compound  space group  case  theory  remark  result
MnInO(AsO4)  No. 14  (11-1)-oriented surface, from the bulk band edges  ML-HSE06 hybrid DFT  -  E_vac − E_VBM 7.13 eV
La2Y2Te2Ir2O11  No. 2  neutral vacant tellurium site, Te-rich regime  ML-r2SCAN meta-GGA  -  formation enthalpy 1.45 eV
amorphous Ga13S77Si10  -  -  ML-r2SCAN+D3  a learned potential made the glass  per-atom formation energy -0.32 eV per atom
Mg2MnAlAg2F11  No. 74  -  ML-HSE06 hybrid DFT  -  ε∞ 2.19
Al0.125Ga0.875As/Al0.8125Ga0.1875As on GaAs(110)  -  -  ML-HSE06 + spin-orbit coupling  this method failed a lab check  conduction band offset of Al0.8125Ga0.1875As with respect to Al0.125Ga0.875As 0.11 eV
a-SiO2/(Y,Ag)Ox/a-HfO2 (Y:Ag = 75:25 in the interlayer)  -  -  ML-r2SCAN meta-GGA  a learned potential made the glass; this method failed a lab check; the HfO2 is largely crystalline  ΔVth -0.705 V
CaSn3(P2O7)2  P21/c  -  ML-r2SCAN meta-GGA  -  hole effective mass 1.99 m₀
Cs2SnCl6 (cesium tin(IV) chloride)  No. 128  -  ML-r2SCAN+rVV10  -  electron effective mass 0.70 m₀
Nb3Ag2C (niobium silver carbide)  No. 213  -  ML-r2SCAN meta-GGA  -  ωp 1.74 eV
Zr-Mn-Al compound ZrMn5Al7  No. 8  (11-1)-oriented surface  ML-r2SCAN meta-GGA  -  E_surf 1.68 J/m²
Sc2Si2O7(111)/RuAl(110) interface  -  -  ML-r2SCAN+rVV10  this method failed a lab check  W_sep 1.10 J/m²
a-Al2O3–Cr3Mn interface, with 4.5 interfacial O atoms per nm²  -  -  ML-r2SCAN meta-GGA  a learned potential made the glass; this method failed a lab check  effective gate work function φm,eff 4.62 eV
a-SiO2/(Ba,Sc)Ox/a-HfO2 (Ba:Sc = 50:50 in the interlayer)  -  -  ML-r2SCAN meta-GGA  a learned potential made the glass; this method failed a lab check; the HfO2 is largely crystalline  ΔVth -0.869 V
amorphous Sb22Se58Si7Te13  -  -  ML-r2SCAN+D3  a learned potential made the glass  estimated bandgap without tail states 1.30 eV
Pd-Pt-Sn compound Pd4Pt3Sn  No. 123  -  ML-r2SCAN meta-GGA  -  ωp 4.62 eV
amorphous Fe82Al18 oxide  -  -  ML-r2SCAN+rVV10  a learned potential made the glass  elastic modulus (E) 111 GPa